Surrogate-model predictions for known or invented materials (not first-principles results):

| Crystal | Symmetry | System | Theory | Result |
|---|---|---|---|---|
| Be3Ge2K2Se8 | Aea2 | - | ML-r2SCAN meta-GGA | electronic band gap at the r2SCAN level without SOC 2.0 eV |
| Br12RbSc7 | R-3 | - | ML-r2SCAN meta-GGA | ρ × λ (worst axis) 401 ×10⁻¹⁶ Ω m² |
| TaNi2Al3 | P4/mmm | - | ML-r2SCAN meta-GGA | elastic stiffness constant C33 228 GPa |
| Ba2CaNi2O16Si4Sr3 | Pm | - | ML-r2SCAN meta-GGA | valence-band separation Ev1 − Ev2 0.01 eV |
| AsC4FeTaW | P1 | - | ML-r2SCAN meta-GGA | solar absorptance of an opaque sample 52 % |
| AuGe5Mg4 | P4/mmm | - | ML-r2SCAN meta-GGA | interband imaginary permittivity ε″ at 3 eV 12 |
| Bi3InO6 | P21/m | - | ML-r2SCAN+rVV10 | estimated smallest same-k valence-to-conduction gap with SOC 2.1 eV |
| CrSi2(10-10)/LaOBr(001) stack | - | - | ML-r2SCAN+rVV10 | interface dipole barrier 0.2 eV |
| BiO3Pd | P21/c | - | ML-r2SCAN meta-GGA | Young modulus 122 GPa |
| Ga2Hf2LaO11Ta | P2 | - | ML-HSE06 hybrid DFT | reflectance R (hν < Eg) 0.12 |
| CoPd2Zn | Pmmm | - | ML-r2SCAN meta-GGA | spectral reflectance R(λ) at 633 nm 62 % |
| Ac24Cr2NiTe12Se9 | Cm | - | ML-r2SCAN+rVV10 | estimated Eg (with SOC) 0.0 eV |
| Al2C2HfSiTa2 | P1 | - | ML-r2SCAN meta-GGA | Poisson's ratio ν 0.24 |
| B2InO6Sc | R-3 | - | ML-r2SCAN shifted to the HSE06 gap | direct absorption coefficient at 589 nm 0 per μm |
| Ag3ClH2 | Pmmn | - | ML-r2SCAN meta-GGA | atomisation energy per atom 2.4 eV atom⁻¹ |
| Gd4TiTe3 | P21/m | - | ML-r2SCAN+rVV10 | absolute value of the spin polarization at EF 1 % |
| AuGaTe | P21/c | - | ML-r2SCAN+rVV10 and r2SCAN | polaron mass for holes 0.22 m_0 |
| SSe4Sr5 | P21 | calculated at 300 K | ML-r2SCAN+rVV10 | κL along c 6 W/(m K) |
| CaMgNi6O8 | Cmcm | - | ML-r2SCAN meta-GGA | effective electron mass in the c direction 2.6 m_0 |
| O4PuZr | I41md | - | ML-r2SCAN meta-GGA | largest effective transverse piezoelectric coefficient of a clamped film 0.15 C/m2 |
| Au3NiSc4 | I4/mmm | - | ML-r2SCAN meta-GGA | d ln M/d ln V 3.4 |
| RbF(100)/Sr2Bi2O5(100) [P21/c] stack | - | - | ML-r2SCAN+rVV10 | shortest interfacial contact distance 2.6 Å |
| O6Ru2Zn | P321 | calculated at 300 K | ML-r2SCAN meta-GGA | κL along c 12 W/(m K) |
| GaPd4Sc3 | Pmmm | - | ML-r2SCAN meta-GGA | net spin moment 0.00 μB per atom |